At the ML-DFT-r2SCAN level, Mo2VB2 in Cmmm, orthorhombic shows an interband imaginary permittivity ε″ at 0.75 eV of 47.

At the ML-DD-RSH-CAM level, O-site N in PtMgRa3O6 in R-3c, rhombohedral (remark: further charges may be stable) shows a (0/-) defect level below the bottom of the conduction band of 2.6 eV.

At the ML-r2SCAN and PBEsol+U level, SrCe2MnS5 in I4/mcm shows a vibrational part of the static dielectric constant of 18.

According to ML-r2SCAN+rVV10, C8H8Cl2ReN4 in I4_122, tetragonal has a vibrational free energy F_vib at T = 1000 K of 5 meV per atom.